Task: estimate the ML-r²SCAN + spin-orbit coupling result for FrSbCl6 [C2/c].
Answer: conduction spin splitting 0.0 meV

Task: estimate the ML-r²SCAN + spin-orbit coupling result for monoclinic TaFrOBr<sub>4</sub> [C2, no. 5].
Answer: conduction spin splitting 8.8 meV